{"formula": "Ba7Sr6Mg2Sn5S22", "sg": "I-42d", "xc": "ML-r²SCAN+rVV10", "estimated bandgap [eV]": 2.05}
{"formula": "Cu2ZnSiSe2S2", "sg": "C2", "case": "N at the Se position", "xc": "ML-hybrid DFT (HSE06)", "remark": "further charges may be stable", "acceptor ionization energy (0/1−) [eV]": 0.39}
{"formula": "Bi7ScMo6O30", "sg": "R-3", "xc": "ML-r²SCAN+U+rVV10", "mh* [m₀]": 3.7}
{"formula": "ScNbSi", "sg": "I4/mmm", "case": "(118) face", "xc": "ML-DFT (r2SCAN)", "surface energy per unit area [J/m²]": 1.77}
{"formula": "monoclinic Bi2Te2O5(TeO3)2", "case": "Se at the Te position", "xc": "ML-r²SCAN with HSE06 band edges", "remark": "further charges may be stable", "acceptor ionization energy (0/1−) [eV]": 2.90}
{"formula": "LaAsS3", "sg": "P212121", "xc": "ML-DFT (r2SCAN)", "electronic part of the relative permittivity at the r²SCAN level": 7.63}
{"formula": "LaSc0.25Y0.75O3/BiScO3 on KTaO3(001)", "xc": "an ML model of a dielectric-dependent hybrid with spin–orbit coupling", "remark": "this method failed a lab check", "Ev(LaSc0.25Y0.75O3) - Ev(BiScO3) [eV]": -0.92}
{"formula": "GeSb4S7", "sg": "P-3m1", "xc": "ML-HSE06+D3", "estimated bandgap [eV]": 0.64}
{"formula": "ZrS3 monolayer on a PtTe2 electrode", "xc": "ML-r²SCAN+rVV10", "work of separation without relaxation [J/m²]": 0.30}
{"formula": "amorphous Co68Hf32 oxide", "xc": "ML-r²SCAN with HSE06's shift", "remark": "a learned potential made the glass; this method failed a lab check", "estimated band gap energy by the Tauc method [eV]": 3.97}
{"formula": "a-Zr72W14B14", "xc": "ML-DFT (r2SCAN)", "remark": "a learned potential made the glass", "ΔEf [eV atom⁻¹]": 0.03}
{"formula": "C-type Lu2Si2O7(010) covered by rhombohedral LiPb(10-11)", "xc": "ML-r²SCAN+rVV10", "remark": "this method failed a lab check", "work of separation per unit area [J/m²]": 1.43}
{"formula": "melt-quenched amorphous Te64Ge23Sb13", "xc": "ML-r²SCAN with HSE06's shift", "remark": "a learned potential made the glass; this method failed a lab check", "estimated band gap energy by the Tauc method [eV]": 0.52}
{"formula": "CsSrSi2NH6F22", "sg": "P1", "xc": "ML-GW (G0W0 from r²SCAN)", "estimated bandgap [eV]": 10.49}
{"formula": "Ca2Ge8B3Sb3P4", "sg": "C2", "xc": "ML-r²SCANh", "high-frequency dielectric constant": 12.9}
{"formula": "NiSb on GaN(10-10)", "xc": "ML-r²SCAN with HSE06 band edges", "remark": "this method failed a lab check", "electron injection barrier [eV]": 1.17}
{"formula": "Zn3O2Se", "sg": "Pca21", "case": "O migration by the vacancy mechanism, charge: -2, path: the easiest", "xc": "ML-r²SCAN on a learned potential's paths", "migration barrier [eV]": 1.42}
{"formula": "HfMoO5", "sg": "P41212", "xc": "ML-hybrid DFT (HSE06)", "estimated bandgap [eV]": 4.14}
{"formula": "K2FrCa2Cl7", "sg": "I4/mmm", "xc": "ML-r²SCAN+rVV10", "conduction-band effective mass [m₀]": 0.46}
{"formula": "ZrTi2Zn3", "sg": "P4/mmm", "xc": "ML-DFT (r2SCAN)", "shear elastic modulus [GPa]": 57}
{"formula": "InHf4C3", "sg": "P63/mmc", "case": "(0001) face", "xc": "ML-RPBE", "adsorption energy of atomic oxygen at the GGA-RPBE level [eV]": -3.19}
{"formula": "BaZr4O9", "sg": "Pmmn", "case": "Ba vacancy, in the growth that favours it most", "xc": "ML-r²SCAN with HSE06 band edges", "remark": "further charges may be stable", "defect formation enthalpy with the Fermi energy at midgap [eV]": 0.46}
{"formula": "Cu2Mo3O12", "sg": "R-3c", "xc": "ML-r²SCAN+U", "remark": "without LO-TO splitting", "highest Γ-point phonon frequency [cm-1]": 988}
{"formula": "MgFeNi2C", "sg": "P4/mmm", "xc": "ML-DFT (r2SCAN)", "compression modulus [GPa]": 166}